Surrogate-model predictions

Formula & Method & Remark & Work of separation [J/m²] \\
\hline
trigonal Ag$_2$F(01$\bar{1}$1)/cubic LaPd$_3$(100) interface & ML-r²SCAN+rVV10 & - & 2.3 \\
NaTl-type LiGa(100)/cubic InAs(100) interface & ML-r²SCAN+rVV10 & this method failed a lab check: work of separation & 1.6 \\
rhombohedral NiS(02$\bar{2}$1)/fcc Ni(100) interface & ML-r²SCAN+rVV10 & - & 2.9 \\
cubic PdCu$_3$(100)/cubic LaPb$_3$(100) interface & ML-r²SCAN+rVV10 & - & 2.4 \\
Ce(001) bonded to B-terminated aluminium diboride-type MgB$_2$(10$\bar{1}$4) & ML-r²SCAN+rVV10 & this method has passed no lab check, and failed one on pairs that react & 2.6 \\
P42/mnm MoO2(100) on Pm-3m AuZn(100) & ML-r²SCAN+rVV10 & - & 1.5 \\
hexagonal Zr$_5$Al$_3$C(10$\bar{1}$1)/monoclinic TiO(001) interface & ML-r²SCAN+rVV10 & - & 2.9 \\
trigonal PtSe$_2$(0001)/hexagonal LiO(10$\bar{1}$2) interface & ML-r²SCAN+rVV10 & this method failed a lab check: work of separation & 0.4 \\